Compound  Symmetry  Method  Remark  Result
TiAl(101) on BaWO4(001) (scheelite structure)  -  ML-r²SCAN+rVV10  this method failed a lab check  reversible work per unit area to separate the interface into two free surfaces 1.13 J/m^2
lutetium digermanate  #227  ML-DFT (r2SCAN)  -  average electron effective mass 0.34 m₀